* CoY on amorphous HfSiO4: ML-r²SCAN (remark: a learned potential made the glass; this method failed a lab check) WF_eff 3.68 eV